# Predictions of a model fitted to DFT for real and hypothetical materials

FePd3 (space group I4/mmm), palladium interstitial migration, path: the easiest / ML-r2SCAN on a learned potential's paths / diffusion energy barrier 0.2 eV
YPd2Si2 (space group I4/mmm), yttrium diffusion via vacancies, path: the easiest / ML-r2SCAN on a learned potential's paths / diffusion energy barrier 3.5 eV
Ag3AsO4 (space group Pmn21), silver diffusion via vacancies, ion charge: 1, path: the easiest / ML-r2SCAN on a learned potential's paths / diffusion energy barrier 0.1 eV
RaSnMn2O7 (space group Pnma), tin diffusion via vacancies, ion charge: 2, path: the easiest / ML-r2SCAN on a learned potential's paths / diffusion energy barrier 2.2 eV
Nb2O5 (space group C2/c), O migration by the vacancy mechanism, charge: -2, path: the easiest / ML-r2SCAN on a learned potential's paths / diffusion energy barrier 1.1 eV
BaPtH6 (space group R-3m), hydrogen diffusion via vacancies, ion charge: 2, path: the easiest / ML-HSE06 on a learned potential's paths / diffusion energy barrier 0.5 eV
TiNbPt2 (space group Cmmm), platinum interstitial migration, path: the easiest / ML-r2SCAN on a learned potential's paths / diffusion energy barrier 0.6 eV
BaAu4Ge12 (space group Im-3), barium diffusion via vacancies, path: the easiest / ML-r2SCAN on a learned potential's paths / diffusion energy barrier 3.6 eV
AgAlO2 (space group R-3m), silver diffusion via vacancies, ion charge: 1, path: the easiest / ML-HSE06 on a learned potential's paths / diffusion energy barrier 0.6 eV
cubic Mg2Si, silicon interstitial migration, path: the easiest / ML-HSE06 on a learned potential's paths / diffusion energy barrier 1.2 eV
Mn8CN7 (space group Fm-3m), nitrogen diffusion via vacancies, path: the easiest / ML-r2SCAN on a learned potential's paths / diffusion energy barrier 1.9 eV
Zn2GeSiN4 (space group I-4), zinc interstitial migration, ion charge: 2, path: the easiest / ML-HSE06 on a learned potential's paths / diffusion energy barrier 0.6 eV
B2Se3 (space group Ia-3), B migration by the vacancy mechanism, charge: 3, path: the easiest / ML-HSE06 on a learned potential's paths / diffusion energy barrier 1.0 eV
HgBeTe2 (space group P-4m2), beryllium diffusion via vacancies, ion charge: 2, path: the easiest / ML-r2SCAN+rVV10 on a learned potential's paths / diffusion energy barrier 1.4 eV
YbPd2Au3 (space group P6/mmm), gold interstitial migration, path: the easiest / ML-r2SCAN on a learned potential's paths / diffusion energy barrier 0.4 eV
Bi2O2Se (space group Pnnm), bismuth diffusion via vacancies, ion charge: 3, path: the easiest / ML-r2SCAN on a learned potential's paths / diffusion energy barrier 2.0 eV